According to ML-r²SCAN+rVV10, Ba2SiSe2O2 (Cmmm) has a shear modulus of 24.2 GPa.
According to ML-r²SCAN, GaCo3Sn13Pd3 (R-3m) has a shear modulus of 29.2 GPa.
According to ML-r²SCAN, orthorhombic Sc₃Au₉Zn₂ (Immm) has a shear modulus of 28.2 GPa.
At the ML-r²SCAN level, monoclinic Mg₄Zr₃Nb₆Sb₁₂Mo₂Ir₉ (Cm) shows a shear modulus of 69 GPa.
At the ML-GGA-PBEsol level, BeB2O4 (I-4) shows a shear modulus of 167 GPa.
At the ML-r²SCAN level, tetragonal Ba₂CuN₂ (I4/mmm) shows a shear modulus of 24.1 GPa.
At the ML-r²SCAN+rVV10 level, triclinic Cu₂InAlSe₃O (P1) shows a shear modulus of 25.8 GPa.
At the ML-r²SCAN+rVV10 level, Si5Ag12Te15Se2 (I4) shows a shear modulus of 13.1 GPa.
At the ML-r²SCAN level, monoclinic In₃Ga₅O₁₂ (Cm) shows a shear modulus of 63 GPa.
According to ML-r²SCAN, hexagonal ScPdMn (P6̄2m) has a shear modulus of 35.3 GPa.
At the ML-r²SCAN+U level, hexagonal Ba₃Co₂TiO₉ (P6₃mc) shows a shear modulus of 65 GPa.
At the ML-r²SCAN+D3 level, Al2Te (P4/nmm) shows a shear modulus of 21.1 GPa.